- CuTiGe2 (P21/c): ML-r²SCAN+rVV10 K0 128 GPa
- monoclinic PaLiSeS2 (P2_1/m, #11): ML-DFT-r2SCAN static dielectric constant 21
- triclinic MoNb7CuLa7O32 (P1, #1): ML-DFT-r2SCAN ΔHf -3.2 eV per atom
- (Ta2O5)0.606(Al2O3)0.202(La2O3)0.115(SiO2)0.077 glass: an ML model of a learned potential density (d) 6.1 g cm⁻³
- cubic SrO(100)/orthorhombic Ag2GeS3(100) heterojunction, fit 2: ML-r²SCAN+rVV10 with HSE06 band edges valence band offset ΔEv (positive if lower in Ag2GeS3) -0.1 eV
- polar orthorhombic hafnia-type ZrO2(100) covered by Al(001): ML-r²SCAN+rVV10 with HSE06 band edges Ec − EF at the interface 1.1 eV
- tetragonal Ga2MgGeN4 (P-42m, #111): ML-DFT-r2SCAN high-frequency dielectric constant ε∞ (r2SCAN) 5.2
- BaHf7Mo3O24 (P-1), Ba migration by the vacancy mechanism, charge: 2, path: the easiest: ML-HSE06 on a learned potential's paths activation energy for migration 1.9 eV
- Nb5CoSn2 (I4/mcm), (310) surface: ML-DFT-r2SCAN electron work function 4.1 eV
- rhombohedral PbGa2P (R-3m, #166): ML-DFT-r2SCAN K0 62 GPa
- YxBi1−xScO3 (x = 0.5)/CaSnO3 heterostructure on SrTiO3(001): an ML model of a dielectric-dependent hybrid+SOC (remark: this method failed a lab check) conduction band offset ΔEc (positive if lower in Y0.5Bi0.5ScO3) -0.9 eV
- monoclinic Sr3Sb4O (P2_1/c, #14), (10-2) slab, from the bulk band edges: ML-DFT-HSE06 ionization potential 4.0 eV
- MgIn on InAs(001): ML-DFT-r2SCAN specific interface energy γi 0.2 J m-2
- (SiO2)0.523(Nb2O5)0.196(Ga2O3)0.111(GeO2)0.17 glass: ML-r²SCAN+rVV10 (remark: a learned potential made the glass) Young's modulus 57 GPa
- BeSnAsP (Cc), Ni on Be's site: ML-r²SCAN with HSE06 band edges (remark: further charges may be stable) (0/-1) CTL above the VBM 0.9 eV
- hexagonal TiLi2MgN4 (P-6m2, #187), (10-10) slab: ML-DFT-r2SCAN surface formation energy 1.1 J m-2
- trigonal Rh4Mg5Ca6Ba2 (P3m1, #156): ML-DFT-r2SCAN ρ(300 K) 39 μΩ-cm
- tetragonal Rb5H5Pb7Se7O8 (I4_1/amd, #141): ML-r²SCAN+rVV10 electron effective mass 0.5 m_e
- Hf-terminated SrHfO3(010) covered by TiN(001): ML-r²SCAN+rVV10 (remark: this method failed a lab check) work of separation 2.2 J m-2
- monoclinic Zn8Yb6SbAs10 (Cc, #9), Ge-for-As substitution (GeAs), optimal growth conditions for forming the defect: ML-r²SCAN with HSE06 band edges (remark: further charges may be stable) defect formation energy at mid-gap 0.3 eV
- cubic RuFeMn2 (F-43m, #216): ML-DFT-r2SCAN ħω_p (r²SCAN) 3.3 eV
- monoclinic HgTlCsS2 (P2/c, #13): ML-r²SCAN+rVV10 (remark: without LO-TO splitting) maximum zone-center phonon frequency (no LO-TO splitting) 311 cm^-1
- amorphous Si61Y18Mg16Sc5 oxide: ML-DFT-r2SCAN (remark: a learned potential made the glass) form. energy -3.1 eV per atom
- tetragonal ordered InAs0.5P0.5 (I-42d, #122), As self-interstitial (As_i): ML-r²SCAN+rVV10 with HSE06 band edges (remark: further charges may be stable) (+1/0) CTL above the VBM 0.8 eV
- BiMnSe2Br (C2/m): ML-DFT-r2SCAN electron effective mass 0.4 m_e
- monoclinic BiNaSe2 (C2/c, #15), (100) slab: ML-r²SCAN+rVV10 ionization potential 4.9 eV
- amorphous SiO2–HfO2 dielectric stack incorporating a layer of Pb–Tl–O with cation fractions of 50% Pb and 50% Tl: ML-DFT-r2SCAN (remark: a learned potential made the glass; this method failed a lab check; the HfO2 is largely crystalline) threshold-voltage change (ΔVTH) -1.04 V
- YMg3TaReN7 (P2/m), neutral Ta vacancy, Ta-rich: ML-DFT-r2SCAN E_form 9.8 eV
- orthorhombic ZrSi(010)/orthorhombic HfGeTe4(010) Schottky contact: ML-r²SCAN+rVV10 with HSE06 band edges (remark: this method failed a lab check) Ec − EF at the interface 0.4 eV
- HgGa2Te2 (R-3m), Ga and Hg on each other's sites, charge: 0: ML-DFT-r2SCAN swap energy ΔE_swap for two nearby atoms 1.1 eV
- triclinic GaAl7Mg4O16 (P1, #1): ML-DFT-HSE06 predicted VBM–CBM gap 6.6 eV
- MgZnSe2 (R3m), neutral Zn vacancy, Zn-rich: ML-r²SCAN+rVV10 E_form 4.2 eV